crystal & functional & remark & n-type barrier height [eV] \\
\hline
monolayer GaTe on TiSe2 & ML-r2SCAN+rVV10 with HSE06 band edges & this method failed a lab check & 1.67 \\
1L MoTe₂ on a TiS₂ electrode & ML-r2SCAN+rVV10 with HSE06 band edges & this method failed a lab check & 1.42 \\
monolayer Bi2Se3 on Sb(01-12) & ML-r2SCAN+rVV10 with HSE06 band edges & this method failed a lab check & -0.73 \\
1L MoTe₂ on a Ta₂Se electrode & ML-r2SCAN+rVV10 with HSE06 band edges & this method failed a lab check & 0.30 \\